crystal	space group	functional	result
NiAgS2	Cm, monoclinic	ML-r²SCAN	bulk over shear modulus 3.61
NpI3	P63/m	ML-r²SCAN+rVV10	electron mass (along c) 9.1 m_e
BaCr2GeS6	R3	ML-r²SCAN+U and HSE06	largest longitudinal e 0.35 C/m²
Li6Ag2Sn	R-3m	ML-r²SCAN	interband ε2 (1.5 eV) 17.8
AuPb3Pd4Y4	P4/mmm, tetragonal	ML-r²SCAN	least unscreened plasma energy over polarisations 2.76 eV
ZrPd2GaO6	P63/mcm, hexagonal	ML-r²SCAN+U	net magnetic moment 0.001 μB per atom
Al2Pd4Au	I4/mcm, tetragonal	ML-r²SCAN	interband ε2 (5 eV) 5.42
VScB4	Cmmm, orthorhombic	ML-r²SCAN	elastic constant (C33) 442 GPa
BaRu2Zn9	I41/amd	ML-r²SCAN	interband ε2 (3 eV) 13.2
MoScN3	C2/c, monoclinic	ML-HSE	volume 13.5 Å³ per atom
InGaAsP	R3m	ML-r²SCAN	electron density of states mass 0.056 m_e
Mn3Al5	Cmmm	ML-r²SCAN	largest atomic moment 3.20 μB
Sr3Tm2O5Cl2	I4/mmm	ML-HSE	birefringence 0.017
ZnIr2Rh	C2/m, monoclinic	ML-r²SCAN	interband ε2 (1.5 eV) 43.5
NpRb3Br7	Cm, monoclinic	ML-r²SCAN shifted to the HSE06 gap	onset of direct absorption at 1 per μm 3.11 eV
LiRb2FrBr4	Cmcm, orthorhombic	ML-r²SCAN+SOC	valence spin splitting 0.00 meV